Machine-learning estimates, not calculations

Formula & Theory & Remark & Work of separation [J/m^2] \\
\hline
Zn(0001) on TaC(110) (rock salt structure) & ML-r²SCAN+rVV10 & this method has passed no lab check, and failed one on pairs that react & 2.82 \\
Cmmm Nb5B6(010) on C2/m TaAs2(20-1) & ML-r²SCAN+rVV10 & - & 3.68 \\